Cs₂LiAsO₄ (space group Cmc2₁) / ML-DFT-r2SCAN / optical dielectric constant 2.74
SrHfSnS₅ (space group Cmc2₁) / ML-r²SCAN and r²SCAN+rVV10 / optical dielectric constant 6.46
Na₂Sr₃O₄ (space group R3̄m) / ML-DFT-HSE06 / optical dielectric constant 3.13
CaCuP2O7 (space group P-1) / ML-r²SCAN+U and HSE06 / optical dielectric constant 2.89
Ag₂CdSiSeS₃ (space group Cm) / ML-DFT-r2SCAN / optical dielectric constant 6.17
CuZn₂SbSe₄ (space group I4̄2m) / ML-DFT-HSE06 / optical dielectric constant 8.9
BaHO₂(CCl₂) (space group Cm) / ML-PBE0 / optical dielectric constant 2.69
Gd14H5C4N10F21 (space group P-1) / ML-DFT-HSE06 / optical dielectric constant 3.26